Note: every value here is a machine-learned estimate of the named method's result; none was calculated or measured. Some random noise has been added.

Note that the ML-predicted r²SCAN interface segregation energy (lowest-energy interface site minus semiconductor bulk site) for Ga occupying one Si site at the buried interface of ScSi (CrB type)-covered Si(111) (remark: an idealized interface) is about -1.2 eV.
ML-predicted r²SCAN predicts the solute segregation energy (energy with the dopant at its preferred interface site less that with it in the semiconductor) for an extra W atom between lattice sites at an interface site in the Cr/Ge(111) stack (remark: an idealized interface) to be -3.24 eV.
For the dopant segregation energy (positive if the dopant prefers the semiconductor interior to every interface site) of one N atom in place of a host Si atom at the Si(110) face beneath a layer of Mo<sub>3</sub>Ga (remark: an idealized interface), ML-predicted r²SCAN yields -2.3 eV.
Evaluating the dopant segregation energy (best interface site relative to the semiconductor interior, negative if the interface is preferred) for Hf on Si(100) with interstitial Ni at the interface (remark: an idealized interface) with ML-predicted r²SCAN gives about -2.26 eV.
Evaluating the energy of segregation (dopant at the optimal interface site minus dopant in the semiconductor) for substitutional Be where Mo<sub>2</sub>N meets Ge(100) (remark: an idealized interface) with ML-predicted r²SCAN gives -0.9 eV.
In this work, the segregation energy for Cr on SiGe(110) with Zn at an interstitial site at the interface (remark: an idealized interface) at the ML-predicted r²SCAN level is about -2.4 eV.
